Estimates, from a fitted model

# ML-estimated formation enthalpy [eV/atom]
intermetallic NiOs | 0.08
cobalt phosphide Co₅P₃ | -0.55
rhombohedral silver dysprosium selenide AgDySe₂ (R-3m, rhombohedral) | -1.36
CaS2 | -1.64
indium silver bismuth telluride In₂Ag₃BiTe₆ | -0.26
intermetallic PtAu₃ | 0.02
Rb₂TlSnI₆Cl | -1.03
intermetallic CaCo₅ | -0.02